# Values estimated by a neural network for materials that may not exist

According to ML-DFT-r2SCAN, orthorhombic AlMg<sub>2</sub>Ca<sub>8</sub>(051) surface (Imm2) has a surface energy of 0.6 J/m².
According to ML-r²SCAN+rVV10, monoclinic CrLiGeS<sub>3</sub> (P2<sub>1</sub>/m) (temperature: 300) has a lattice contribution to the thermal conductivity at 300 K (directional average, single isotope per element, r2SCAN + BTE) of 4 W/mK.
At the ML-r²SCAN+rVV10 level, monoclinic Sn<sub>2</sub>Tl<sub>2</sub>TeS<sub>4</sub> (C2/c) shows a B<sub>0</sub> of 25 GPa.
According to ML-DFT-HSE06, a silver monovacancy in wurtzite-stannite ZnAg<sub>2</sub>SiS<sub>4</sub> (remark: further charges may be stable) has an acceptor ionization energy (0/-1) of 0.1 eV.
At the ML-r²SCAN with HSE06 band edges level, a film of Nb<sub>5</sub>Si<sub>3</sub> on ZnS(001) (remark: this method failed a lab check) shows a barrier height Φ<sub>Bn</sub> of 1.2 eV.
According to ML-DFT-r2SCAN, cubic Al<sub>3</sub>Mg(100) surface (Pm-3m) has a work function φ of 4.1 eV.
According to ML-r²SCAN with HSE06 band edges, a selenium dopant on a phosphorus site in orthorhombic Zn<sub>7</sub>P<sub>10</sub> (Fdd2) (remark: further charges may be stable) has a donor level (+1/0) above E<sub>v</sub> of 2.1 eV.
At the ML-r²SCAN+rVV10 level, triclinic O<sub>22</sub>H<sub>40</sub>N<sub>4</sub> (P-1) shows a m<sub>h</sub> of 29 m_e.
At the ML-RPBE level, rhombohedral InNaO<sub>2</sub>(01-12) surface (R-3m) shows a ΔE_OH* (RPBE) of 1.3 eV.
At the ML-DFT-r2SCAN level, orthorhombic ZrAl<sub>2</sub>BaO<sub>6</sub> (Pbcn) shows an average electron effective mass of 2.3 m_e.
At the ML-r²SCAN+rVV10 level, a Ta(110)/BaF<sub>2</sub>(111) stack (remark: this method failed a lab check) shows a work of interfacial separation per unit area of 0.7 J/m².
According to ML-DFT-r2SCAN, triclinic CrY<sub>11</sub>F<sub>36</sub>(001) surface (P1) has a valence band maximum below the vacuum level of 6.8 eV.
At the ML-r²SCAN+rVV10 level, amorphous Ta58Si42 oxynitride with 42% N (remark: a learned potential made the glass) shows a material density of 6.6 g cm⁻³.
According to an ML model of a learned potential, melt-quenched amorphous La<sub>0.54</sub>Si<sub>0.41</sub>Ti<sub>0.05</sub>O<sub>1.73</sub> has a mass density ρ<sub>m</sub> of 4.8 g cm⁻³.
At the ML-DFT-r2SCAN level, Au7GaSn4 (Pmmm) shows a plasma frequency ω<sub>p</sub> of 6.3 eV.
At the ML-r²SCAN+rVV10 level, bilayer ScAgP<sub>2</sub>Se<sub>6</sub> (remark: this method failed a lab check) shows a separation work of 0.25 J/m².
At the ML-DFT-r2SCAN level, hexagonal Mg<sub>3</sub>As<sub>2</sub>S(11-22) surface (P6<sub>3</sub>/mmc) shows a valence band maximum below the vacuum level of 4.1 eV.
At the ML-DFT-r2SCAN level, NbTc on a-ZrO<sub>2</sub> (remark: a learned potential made the glass) shows an unrelaxed work of adhesion of 3.1 J/m².
According to ML-r²SCAN+rVV10, the orthorhombic AgCuS(010)/cubic SnTe(100) interface (remark: this method failed a lab check) has an interface separation energy of 0.5 J/m².
At the ML-DFT-r2SCAN level, amorphous As40Ti30Sc23Mg7 oxynitride with 13% N (remark: a learned potential made the glass) shows a formation energy E<sub>f</sub> of -2.5 eV/atom.
At the ML-DFT-r2SCAN level, a film of ScP on 4H-SiC(000-1) shows an interfacial energy of 2.1 J/m².
At the ML model of a dielectric-dependent hybrid + spin-orbit coupling level, the junction between BaZr<sub>x</sub>Ti<sub>1−x</sub>O<sub>3</sub> (x = 0.5) and BaTi<sub>x</sub>Ge<sub>1−x</sub>O<sub>3</sub> (x = 0.25), coherently strained to (001)-oriented LaInO<sub>3</sub> (remark: this method failed a lab check) shows a conduction-band edge of BaTi<sub>0.25</sub>Ge<sub>0.75</sub>O<sub>3</sub> above that of BaZr<sub>0.5</sub>Ti<sub>0.5</sub>O<sub>3</sub> of -1.1 eV.
At the ML-DFT-r2SCAN level, monoclinic Ba<sub>2</sub>HgB<sub>2</sub>O<sub>6</sub>(11-2) surface (C2/c) shows a surface energy of 0.4 J/m².
At the ML-DFT-HSE06 level, interstitial Cu in Ca(N3)2 (Fddd) (remark: further charges may be stable) shows a donor level (+1/0) above E<sub>v</sub> of 3.2 eV.